Q: What does ML-GGA-PBEsol give for SnInY in P6$_3$/mmc?
A: The bulk elastic modulus is 61 GPa.

Task: estimate the ML-r²SCAN result for BaTa4O6 in P4/mmm.
Answer: direction-averaged coefficient of linear thermal expansion (CLTE) at 300 K 6 ppm/°C